RuNp2S4 (Fdd2) by ML-r2SCAN meta-GGA => hole effective mass along the c axis 2.24 mₑ
orthorhombic tantalum oxide trifluoride (TaOF3) (Cmcm, No. 63) by ML-r2SCAN+rVV10 => hole effective mass along the c axis 0.63 mₑ